Compound  Method  Density [g/cm3]
amorphous S₀.₅₉Ga₀.₂₉Sn₀.₁₂  an ML model of a learned potential  3.66
amorphous Ga₀.₄₅Se₀.₄₄Te₀.₁₁  an ML model of a learned potential  4.64
amorphous Si94Mg3Ti3 oxide  an ML model of a learned potential  2.17
amorphous strontium silicon magnesium oxynitride (Sr₀.₅₂Si₀.₃₄Mg₀.₁₄O₁.₂₀₄N₀.₀₉₁)  an ML model of a learned potential  3.77
amorphous aluminum silicon oxynitride (Al₀.₆₅Si₀.₃₅O₀.₉₀₈N₀.₅₁₁)  an ML model of a learned potential  2.88
amorphous La58S42 oxide  an ML model of a learned potential  4.89
amorphous Se₀.₄₇Ge₀.₂₆Te₀.₂₁Sb₀.₀₆  an ML model of a learned potential  4.58
amorphous silicon lanthanum titanium oxynitride (Si₀.₇₅La₀.₂Ti₀.₀₅O₁.₆₂₉N₀.₁₈₁)  an ML model of a learned potential  3.23